Estimates only: a machine-learned model predicted what each named method would give, and no value below is a calculation or measurement. Some random noise has been added.

Result for the complex formed by Li substituting for W and an interstitial Na atom in 2H-Se2W (P63/mmc, #194), surrogate DFT-HSE06 level, E_bind (neutral pair from neutral constituents, energy released on pairing): 1.1 eV.
In surrogate DFT-HSE06, the binding energy E$_b$ for neutral pair from neutral constituents (positive if bound) associated with a Sb–Te defect pair ($\mathrm{Sb_{O}}$–$\mathrm{Te_{O}}$) in wurtzite ZnO (P6$_3$mc) is 0.6 eV.
The predicted E<sub>bind</sub> (positive means attraction) for neutral defects for the Sc<sub>i</sub>-As<sub>Mg</sub> complex in Mg1 O1, using surrogate DFT-HSE06, is 7.21 eV.
This section concerns a F interstitial defect adjacent to a Cr interstitial defect in cubic In2O3, whose binding energy (positive if they attract) (between neutral defects) in surrogate DFT-HSE06 is 3.8 eV.
This section concerns a vacancy of B next to Ga on B's site in h-BN (P63/mmc), whose association energy (neutral defects, energy cost of separating the pair) in surrogate DFT-HSE06 is 3.7 eV.
Surrogate DFT-HSE06 puts the binding energy (positive if they attract) (between neutral defects) for the Cl_As–Al_i complex in AlAs at 0.69 eV.
Estimated defect-pair binding energy (all species neutral, positive for attraction) for an added vanadium atom on top of the layer and the Fe_W substitutional defect in adjacent positions in the 1L-WS2 lattice (surrogate DFT-HSE06): 4.2 eV.
The surrogate DFT-HSE06 value of the complex binding energy for neutral pair from neutral constituents (positive means attraction) for a vacancy of C next to W on C's site in C (Fd-3m) is 8.13 eV.
Using surrogate DFT-HSE06, we find that the binding energy (positive if they attract) (between neutral defects) for Br on O's site next to Na on Al's site in α-Al2O3 (R-3c) is about 6.87 eV.
Density functional theory with surrogate DFT-HSE06 puts the complex binding energy for neutral pair from neutral constituents (isolated defects minus complex) for Ni_i-Hf_i in antiferrodistortive SrTiO3 at 0.5 eV.
At the surrogate DFT-HSE06 level, the binding energy E_b (positive if bound) for neutral pair from neutral constituents for Mo substituting for Zn paired with an interstitial Ti atom in ZnO is 0.36 eV.
